| compound | space group | theory | ε2 at 0.75 eV excluding the intraband (Drude) term |
|---|---|---|---|
| ZrZn2Sn2 | P4/nmm | ML-r²SCAN | 46.6 |